Estimated by a model fitted to DFT

{"formula": "SiC", "sg": "F-43m", "case": "Cd migration by the vacancy mechanism, 3C, on Si's site, paired with a vacancy of Si, charge 0", "xc": "ML-estimated r2SCAN", "kinetic barrier to long-range diffusion [eV]": 5.21}
{"formula": "monoclinic ZrO2", "case": "Nb-on-Zr substitution and one C atom in place of a host Zr atom side by side", "xc": "ML-predicted HSE06", "remark": "shallow levels aren't counted", "(+1/-1) level measured from the valence band maximum [eV]": 3.95}